A fitted model's guesses for possibly hypothetical materials:

Crystal & Symmetry & System & Theory & Remark & Result \\
\hline
Hf$_{0.58}$Ti$_{0.2}$Zr$_{0.14}$Al$_{0.08}$O$_x$ glass & - & - & ML-r2SCAN+rVV10 & a learned potential made the glass & Young's modulus of elasticity 144 GPa \\
Sr3MgTe4 & Cmmm & temperature: 300 & ML-DFT-r2SCAN & - & lattice contribution to the thermal conductivity at room temperature (directional average, single isotope per element, r2SCAN + BTE) 2.00 W/mK \\